Estimated by a model fitted to DFT

According to ML-predicted r2SCAN+rVV10, LuNiSb(100) with an YPt$_2$(100) overlayer (remark: this method failed a lab check: work of separation) has a work of interfacial separation of 2.5 J/m^2.
According to ML-predicted r2SCAN+rVV10, cadmium(0001) with a scandium monoselenide (100) overlayer has a work of interfacial separation of 0.72 J/m^2.
According to ML-predicted r2SCAN+rVV10, rubidium hexachloroplatinate (100) with a c-BN(100) overlayer has a work of interfacial separation of 0.44 J/m^2.
At the ML-predicted r2SCAN+rVV10 level, BaNb$_7$O$_9$(001) with a BaMoO$_3$(110) overlayer shows a work of interfacial separation of 1.17 J/m^2.
At the ML-predicted r2SCAN+rVV10 level, P-3m1 PtS2(0001) on P63mc GaN(10-10) shows a work of interfacial separation of 0.48 J/m^2.
According to ML-predicted r2SCAN+rVV10, TbNiSb(110) with a zinc(0001) overlayer (remark: this method failed a lab check: work of separation) has a work of interfacial separation of 1.54 J/m^2.
According to ML-predicted r2SCAN+rVV10, Cc Cu2SiSe3(010) on R-3m KLaO2(0001) has a work of interfacial separation of 0.32 J/m^2.
According to ML-predicted r2SCAN+rVV10, Cmc21 Si2N2O(110) on Pcca BiGaO3(100) has a work of interfacial separation of 2.49 J/m^2.
At the ML-predicted r2SCAN+rVV10 level, Pm-3m LaMg(111) on Pm-3m PrB6(111) shows a work of interfacial separation of 2.3 J/m^2.
According to ML-predicted r2SCAN+rVV10, cobalt monosilicide (111) with a TiTc(100) overlayer has a work of interfacial separation of 4.78 J/m^2.
At the ML-predicted r2SCAN+rVV10 level, copper(111) in contact with Ti-terminated Ti$_2$AlN(0001) (remark: this method has passed no lab check, and failed one on pairs that react) shows a work of separation (WoS) of 4.46 J/m^2.
At the ML-predicted r2SCAN+rVV10 level, praseodymium(0001) with a pentamolybdenum trisilicide (100) overlayer shows a work of interfacial separation of 3.1 J/m^2.
At the ML-predicted r2SCAN+rVV10 level, P213 CoSi(100) on Pna21 ZnCl2(100) (remark: this method failed a lab check: work of separation) shows a work of interfacial separation of 0.89 J/m^2.
According to ML-predicted r2SCAN+rVV10, R-3m B13C2(01-12) on I-42d CuBS2(103) (remark: this method failed a lab check: work of separation) has a work of interfacial separation of 2.04 J/m^2.
According to ML-predicted r2SCAN+rVV10, monoclinic bismuth vanadate (11$\bar{1}$) with an AlGaN$_2$(010) [wurtzite (10-10)] overlayer has a work of interfacial separation of 1.07 J/m^2.
According to ML-predicted r2SCAN+rVV10, MgAg(110) with a tantalum triselenide (001) overlayer has a work of interfacial separation of 1.2 J/m^2.
At the ML-predicted r2SCAN+rVV10 level, Cu$_3$Al(100) with a PtSn(10$\bar{1}$1) overlayer shows a work of interfacial separation of 2.53 J/m^2.
At the ML-predicted r2SCAN+rVV10 level, CZTS(001) with a cesium sulfide (100) overlayer shows a work of interfacial separation of 0.85 J/m^2.
According to ML-predicted r2SCAN+rVV10, sodium bismuthate (0001) with a FeNi$_3$(111) overlayer (remark: this method failed a lab check: work of separation) has a work of interfacial separation of 3.48 J/m^2.
At the ML-predicted r2SCAN+rVV10 level, AlInN$_2$(010) [wurtzite (10-10)] with a Pd$_7$Se$_2$(100) overlayer (remark: this method failed a lab check: work of separation) shows a work of interfacial separation of 2.15 J/m^2.
At the ML-predicted r2SCAN+rVV10 level, P63/mmc Ho(10-10) on Pm-3m YZn(110) shows a work of interfacial separation of 2.21 J/m^2.
At the ML-predicted r2SCAN+rVV10 level, Ga$_2$AsP(001) [zincblende (100)] with a NdCd(100) overlayer (remark: this method failed a lab check: work of separation) shows a work of interfacial separation of 2.87 J/m^2.
According to ML-predicted r2SCAN+rVV10, titanium nitride (001) in contact with sodium oxide (111) (remark: this method failed a lab check: a work of adhesion's change between two substrates) has a work of separation (WoS) of 0.42 J/m^2.
At the ML-predicted r2SCAN+rVV10 level, nickel(001) in contact with tantalum carbide (110) (remark: this method has passed no lab check, and failed one on pairs that react) shows a work of separation (WoS) of 4.76 J/m^2.
According to ML-predicted r2SCAN+rVV10, P63/mmc K3Sb(10-10) on P63/mmc GaS(0001) has a work of interfacial separation of 0.29 J/m^2.
According to ML-predicted r2SCAN+rVV10, NbAu$_2$(10$\bar{1}$1) with an aluminum diboride (10$\bar{1}$1) overlayer has a work of interfacial separation of 2.81 J/m^2.
According to ML-predicted r2SCAN+rVV10, Im-3m Ra(110) on Cmcm VB(010) has a work of interfacial separation of 1.89 J/m^2.
At the ML-predicted r2SCAN+rVV10 level, indium niobate (110) with a lutetium stannate (110) overlayer shows a work of interfacial separation of 1.64 J/m^2.
According to ML-predicted r2SCAN+rVV10, Ta$_4$AlC$_3$(0001) with a diplatinum silicide (112) overlayer has a work of interfacial separation of 4.38 J/m^2.
At the ML-predicted r2SCAN+rVV10 level, diiridium phosphide (100) with a TiGa$_3$(101) overlayer shows a work of interfacial separation of 4.77 J/m^2.
According to ML-predicted r2SCAN+rVV10, Sr$_2$GeSe$_4$(100) with an YRh$_2$(110) overlayer (remark: this method failed a lab check: work of separation) has a work of interfacial separation of 1.71 J/m^2.
At the ML-predicted r2SCAN+rVV10 level, barium(110) in contact with zirconium monosilicide (111) (remark: this method has passed no lab check, and failed one on pairs that react) shows a work of separation (WoS) of 1.53 J/m^2.